Estimated by a model fitted to DFT

Formula & Functional & Remark & Result \\
\hline
Cmcm LaRh(001) on F-43m HoAuSn(110) & surrogate r²SCAN+rVV10 & this method failed a lab check: work of separation & work of interfacial separation 2.3 J m-2 \\
cubic lithium(110)/cubic copper(100) junction & surrogate r²SCAN+rVV10 & - & work of interfacial separation 2 J m-2 \\
cubic aluminum(111)/monoclinic scandium disilicate (110) junction & surrogate r²SCAN+rVV10 & this method failed a lab check: work of separation & work of interfacial separation 0.7 J m-2 \\
Fm-3m CoSi2(111) on P42/nmc Nb4O5(201) & surrogate r²SCAN+rVV10 & - & work of interfacial separation 2 J m-2 \\
orthorhombic hafnium disilicide (021)/tetragonal hafnium oxide (100) junction & surrogate r²SCAN+rVV10 & this method failed a lab check: work of separation & work of interfacial separation 1.1 J m-2 \\
hexagonal molybdenum monocarbide (11-20)/cubic Sr3BiN(110) junction & surrogate r²SCAN+rVV10 & this method failed a lab check: work of separation & work of interfacial separation 1.4 J m-2 \\
I4/mmm WSi2(110) on P63mc CdSe(0001)A & surrogate r²SCAN+rVV10 & this method failed a lab check: work of separation & work of interfacial separation 1.5 J m-2 \\
Pnma ZrPtGe(001) on P63/mmc Ru(10-10) & surrogate r²SCAN+rVV10 & - & work of interfacial separation 4.1 J m-2 \\
cubic lithium(100)/orthorhombic dicalcium stannide (100) junction & surrogate r²SCAN+rVV10 & this method failed a lab check: work of separation & work of interfacial separation 1 J m-2 \\
orthorhombic indium monosulfide (010)/orthorhombic silver copper sulfide (001) junction & surrogate r²SCAN+rVV10 & - & work of interfacial separation 1 J m-2 \\
cubic PaIr3(110)/tetragonal tin(100) junction & surrogate r²SCAN+rVV10 & - & work of interfacial separation 3.6 J m-2 \\
Fm-3m CaF2(110) on Pbam Bi2Al4O9(010) & surrogate r²SCAN+rVV10 & - & work of interfacial separation 0.5 J m-2 \\
La(111) on OsO2(101) (rutile structure) & surrogate r²SCAN+rVV10 & this method has passed no lab check, and failed one on pairs that react & work of separation (WoS) 4.4 J m-2 \\
P-62m Pd2Si(0001) on Fm-3m PbTe(100) & surrogate r²SCAN+rVV10 & this method failed a lab check: work of separation & work of interfacial separation 1.3 J m-2 \\
titanium aluminide (101) on top of vanadium monoboride (101) & surrogate r²SCAN+rVV10 & this method has passed no lab check, and failed one on pairs that react & work of separation (WoS) 4 J m-2 \\
platinum(001) on top of layered boron nitride-type boron nitride (0001) & surrogate r²SCAN+rVV10 & this method failed its lab check & work of separation (WoS) 0.5 J m-2 \\